Neural-network predictions for known or invented materials (not simulated directly)

ML-r2SCAN+rVV10 gives RhS₂Br₁₂ [R3̄m] an estimated bandgap energy of 0.00 eV.
ML-r2SCAN+rVV10 with HSE06 band edges gives Cmcm CaAg(010) on R-3c Ga2O3(0001) (remark: this method failed a lab check) a Schottky barrier height for electrons of 0.31 eV.
ML-r2SCAN+rVV10 gives melt-quenched amorphous Nb₀.₇₈Ta₀.₁₅Ba₀.₀₇O₂.₄ (remark: a learned potential made the glass) a Young's modulus E of 66 GPa.
ML-HSE06 predicts that amorphous Ge29As23Se48 (remark: a learned potential made the glass) has an estimated gap without tail states of 1.93 eV.
ML-r2SCAN predicts that AgMo₂F₆ [C2/m] has a me* of 0.79 m₀.
ML-r2SCAN+rVV10 gives Fddd InOF(011) on P63/mmc AgAlO2(11-20) (remark: this method failed a lab check) a work per unit area to separate the interface into two free surfaces of 1.44 J/m².
ML-r2SCAN+rVV10 gives Cd₃In₆Sn₂S₁₄ [C2/c] a me* of 0.36 m₀.
ML-r2SCAN+rVV10 with HSE06 band edges predicts that O on F's site in SnF4 [I4/mmm] (remark: further charges may be stable) has a (−1/0) charge transition level above the VBM of 3.40 eV.
ML-r2SCAN predicts that the (100) surface of Si28B4C31 [P-43m] has a valence band maximum below the vacuum level of 5.19 eV.
an ML model of a dielectric-dependent hybrid+SOC predicts that KNbO₃/KTaₓNb₁₋ₓO₃ (x = 0.75) grown on Y₀.₅Bi₀.₅Ga₀.₂₅Lu₀.₇₅O₃(001) (remark: this method failed a lab check) has a conduction-band offset (second layer minus the first layer) of 0.39 eV.
ML-DD-RSH-CAM predicts that antisite Ca on the Sn sublattice in Ca₄SnTe₅ [P2₁/m] (remark: further charges may be stable) has a (0/+1) charge transition level above the VBM of 0.01 eV.
ML-HSE06+SOC predicts that In0.5Ga0.5As/In0.5Al0.5As0.5P0.5 on InP(001) (remark: this method failed a lab check) has a valence-band offset (first layer minus the second layer) of 0.39 eV.
ML-r2SCAN+U predicts that Ca₆Co₃YO₁₂ [P2₁] has a hole effective mass of 9.5 m₀.
ML-r2SCAN and r2SCAN+rVV10 predicts that ZnAl₃AsSe₄ [P1] has an optical permittivity ε_opt of 6.11.
ML-r2SCAN gives SrGa2Zn6 [Immm] an estimated bandgap energy of 0.00 eV.
ML-r2SCAN predicts that Ta₂Cr₂InSi₃B₄ [Cm] has a bulk resistivity at room temperature of 43.8 μΩ·cm.
ML-r2SCAN gives Sr₅Ge₂IF [I4/mcm] a ΔHf of -1.44 eV per atom.
ML-r2SCAN predicts that Pr3Ti14Ni3Pt6Rh7 [R-3c] has a bulk resistivity at room temperature of 112 μΩ·cm.
ML-r2SCAN gives In₄Pd₃O₅ [R3̄m] an estimated bandgap energy of 0.00 eV.
ML-r2SCAN+rVV10 with HSE06 band edges gives vanadium-site Ni in Cu₃VTe₄ (copper vanadium telluride) [P4̄3m] (remark: further charges may be stable) a (−1/0) charge transition level above the VBM of 0.53 eV.
ML-DD-RSH-CAM gives vanadium-site Mn in LaV₃O₉ [P2₁/m] (remark: further charges may be stable) a (0/+1) charge transition level above the VBM of 1.18 eV.
ML-r2SCAN on a learned potential's paths gives Rh migration by the vacancy mechanism in Ce6Ti3Si4Rh6 [R-3m] (path: the easiest) a migration barrier of 1.59 eV.
ML-r2SCAN predicts that CaNb₃Pd₄ [P4/mmm] has a compression modulus of 132 GPa.
ML-r2SCAN predicts that the (101) surface of IrGe [Pnma] has an E_surf of 1.64 J/m².